ML estimates for materials that may not exist (not first-principles results).

When the crystalline Nb$_{3}$Ta–a-Al$_{2}$O$_{3}$ interface is calculated with ML-DFT-r2SCAN (remark: a learned potential made the glass; this method failed a lab check), the effective work function is 3.95 eV. We ran ML-DFT-r2SCAN on the largely disordered LuNi–a-SiO$_{2}$ interface (remark: a learned potential made the glass; this method failed a lab check) and found that its effective work function is 3.23 eV. We ran ML-DFT-r2SCAN on the Al$_{3}$Hf–a-ZrO$_{2}$ interface, with 4.5 O/nm² at the interface (remark: a learned potential made the glass; this method failed a lab check) and found that its effective work function is 3.60 eV. When the largely disordered Ca$_{3}$Ba–a-HfO$_{2}$ interface is calculated with ML-DFT-r2SCAN (remark: a learned potential made the glass; this method failed a lab check), the effective work function is 3.24 eV.